Estimates for ideal, clean interfaces

At the ML-predicted r2SCAN+rVV10 level, a film of hexagonal AuSn(10-11) on trigonal BiPO4(10-10) (remark: this method failed a lab check: work of separation) shows an interfacial work of separation of 0.64 J/m2.
At the ML-predicted r2SCAN+rVV10 level, F-43m NdPdBi(100) on Fm-3m GeTe(100) shows an interfacial work of separation of 1.09 J/m2.
At the ML-predicted r2SCAN+rVV10 level, V(110) on CaTiO3(100) (orthorhombic perovskite structure) (remark: this method failed a lab check: a work of adhesion's change between two substrates) shows an interfacial work of separation of 2.47 J/m2.
According to ML-predicted r2SCAN+rVV10, P-4m2 AlInP2(001) [zincblende (100)] on Fm-3m Rb2S(110) has an interfacial work of separation of 0.77 J/m2.
At the ML-predicted r2SCAN+rVV10 level, a film of FeB-type ZrGe(001) on tetragonal Nb5Te4(110) shows an interfacial work of separation of 1.18 J/m2.
At the ML-predicted r2SCAN+rVV10 level, a film of rhombohedral CuAlO2(01-12) on cubic Ag3PO4(110) shows an interfacial work of separation of 1.08 J/m2.
According to ML-predicted r2SCAN+rVV10, a film of cubic SiGe(110) on tetragonal CuGaSe2(110) has an interfacial work of separation of 1.84 J/m2.
According to ML-predicted r2SCAN+rVV10, a film of α-SeO2(100) on tetragonal AgGaS2(110) has an interfacial work of separation of 0.42 J/m2.
At the ML-predicted r2SCAN+rVV10 level, a film of trigonal BaSb2O6(10-11) on hexagonal MgTe(11-20) shows an interfacial work of separation of 0.77 J/m2.
According to ML-predicted r2SCAN+rVV10, Be(0001) on MoSi2(110) (molybdenum disilicide structure) (remark: this method has passed no lab check, and failed one on pairs that react) has an interfacial work of separation of 2.81 J/m2.
According to ML-predicted r2SCAN+rVV10, a film of AlB2-type YSi2(11-20) on rhombohedral BaSiF6(11-20) (remark: this method failed a lab check: work of separation) has an interfacial work of separation of 0.41 J/m2.
According to ML-predicted r2SCAN+rVV10, Cmcm Pd3S(001) on P63/mmc Ti2InN(0001) has an interfacial work of separation of 4.42 J/m2.